Within ML-r2SCAN meta-GGA, the (001) surface of Al2Zr5O13 (space group P2/m) is found to have an ionization potential (IP) of 7.28 eV.